# Properties predicted by machine learning

Calculations on MgZr2Rh5B2 [P4/mbm] with ML-r2SCAN yield an unscreened free-carrier plasma energy ħω_p of 3.43 eV.